Rough figures, taken from calculations and perturbed at random

| compound | case | method | binding energy (positive if they attract) (As_N(0) + F_N(0) → As_N–F_N(0)) [eV] |
|---|---|---|---|
| wurtzite GaN | F_N substitutional defect directly beside As substituting for N | approximate HSE06 | 1.28 |